Machine-learning estimates, not calculations

The N$_{\mathrm{i}}$–Sn$_{\mathrm{Hf}}$ complex in baddeleyite-type HfO$_{2}$ was studied in ML-HSE, where its pairing energy ((Sn$_{\mathrm{Hf}}$–N$_{\mathrm{i}}$)$^{+}$ formed from Sn$_{\mathrm{Hf}}^{0}$ + N$_{\mathrm{i}}^{+}$, energy cost of separating the pair) equals 0.26 eV.

Within ML-HSE, the V$_{\mathrm{O}}$–S$_{\mathrm{O}}$ complex in ordered Hf$_{0.5}$Zr$_{0.5}$O$_{2}$ (No. 7) (chemically ordered alloy) is found to have a pairing energy ((S$_{\mathrm{O}}$–V$_{\mathrm{O}}$)$^{0}$ formed from S$_{\mathrm{O}}^{0}$ + V$_{\mathrm{O}}^{0}$, energy cost of separating the pair) of 0.34 eV.